Task: estimate the ML-r2SCAN meta-GGA result for LiScGeO4 [Pnma].
Answer: κph,min 1.61 W/(m·K)

Q: What does ML-r2SCAN meta-GGA give for GaPt₂Sb₆Sr₂₄ [P1] (remark: probably metallic, and in good metals electrons carry most of the heat)?
A: The κph,min is 0.312 W/(m·K).

Task: estimate the ML-r2SCAN meta-GGA result for Hf₅Mg₃PdRhSc₆ [P4₂mc] (remark: probably metallic, and in good metals electrons carry most of the heat).
Answer: κph,min 0.665 W/(m·K)

Task: estimate the ML-r2SCAN meta-GGA result for FeNi₂Rh₄Sc₁₈Si₂ [R3̄m] (remark: probably metallic, and in good metals electrons carry most of the heat).
Answer: κph,min 0.805 W/(m·K)

Task: estimate the ML-r2SCAN meta-GGA result for AlCo₂Hf₃ [P4/mmm] (remark: probably metallic, and in good metals electrons carry most of the heat).
Answer: κph,min 0.817 W/(m·K)

Task: estimate the ML-r2SCAN meta-GGA result for Mg₃Rh₅ [Cmmm] (remark: probably metallic, and in good metals electrons carry most of the heat).
Answer: κph,min 1.02 W/(m·K)

Q: What does ML-r2SCAN+U give for Ba₃Mg₂O₉Ta [P3̄] (remark: probably metallic, and in good metals electrons carry most of the heat)?
A: The κph,min is 1.17 W/(m·K).

Task: estimate the ML-r2SCAN meta-GGA result for Ag₄S₃ [C2/m] (remark: probably metallic, and in good metals electrons carry most of the heat).
Answer: κph,min 0.436 W/(m·K)

Task: estimate the ML-r2SCAN meta-GGA result for ScAu4Pd3 [Pmm2] (remark: probably metallic, and in good metals electrons carry most of the heat).
Answer: κph,min 0.619 W/(m·K)

Q: What does ML-r2SCAN meta-GGA give for BiFeZn₂ [P4/mmm] (remark: probably metallic, and in good metals electrons carry most of the heat)?
A: The κph,min is 0.524 W/(m·K).

Q: What does ML-r2SCAN+U give for Zn2W3O8 [Cm]?
A: The κph,min is 1.20 W/(m·K).

Task: estimate the ML-r2SCAN meta-GGA result for YRu5 [P6/mmm] (remark: probably metallic, and in good metals electrons carry most of the heat).
Answer: κph,min 0.94 W/(m·K)

Q: What does ML-r2SCAN meta-GGA give for Ti5Au2 [I4/mmm] (remark: probably metallic, and in good metals electrons carry most of the heat)?
A: The κph,min is 0.819 W/(m·K).

Task: estimate the ML-r2SCAN meta-GGA result for RaSi4O9 [P-6c2].
Answer: κph,min 1.63 W/(m·K)

Q: What does ML-r2SCAN meta-GGA give for Ge₂La₂Si₃ [C2/m] (remark: probably metallic, and in good metals electrons carry most of the heat)?
A: The κph,min is 0.697 W/(m·K).

Task: estimate the ML-r2SCAN meta-GGA result for MoPd₁₂Zn₃ [P4/mmm] (remark: probably metallic, and in good metals electrons carry most of the heat).
Answer: κph,min 0.87 W/(m·K)

Task: estimate the ML-r2SCAN meta-GGA result for Pd₇Sb₂Sc [I4/mmm] (remark: probably metallic, and in good metals electrons carry most of the heat).
Answer: κph,min 0.721 W/(m·K)

Task: estimate the ML-r2SCAN meta-GGA result for FrSbF6 [R-3].
Answer: κph,min 0.375 W/(m·K)

Q: What does ML-r2SCAN meta-GGA give for PZn [Pbca]?
A: The κph,min is 1.07 W/(m·K).

Task: estimate the ML-r2SCAN meta-GGA result for HfMnNb₂ [Immm] (remark: probably metallic, and in good metals electrons carry most of the heat).
Answer: κph,min 0.83 W/(m·K)

Task: estimate the ML-r2SCAN meta-GGA result for As₂LaNiRh [I4̄m2] (remark: probably metallic, and in good metals electrons carry most of the heat).
Answer: κph,min 0.657 W/(m·K)

Task: estimate the ML-r2SCAN meta-GGA result for ScIrSi [P-62m] (remark: probably metallic, and in good metals electrons carry most of the heat).
Answer: κph,min 1.13 W/(m·K)

Task: estimate the ML-r2SCAN meta-GGA result for C₃Cs₃GdO₉ [Ama2].
Answer: κph,min 0.635 W/(m·K)

Task: estimate the ML-r2SCAN meta-GGA result for P₃STi₄ [P3̄m1] (remark: probably metallic, and in good metals electrons carry most of the heat).
Answer: κph,min 1.52 W/(m·K)